Estimates for ideal, clean interfaces

With ML-estimated r²SCAN+rVV10, we obtain for cubic YAg(110)/trigonal Ti3O(0001) a work of separation of 2.98 J/m2.

Calculations on P4/mmm BaNb7O9(001) on P4/mmm TiAl(101) with ML-estimated r²SCAN+rVV10 yield a work of separation of 1.64 J/m2.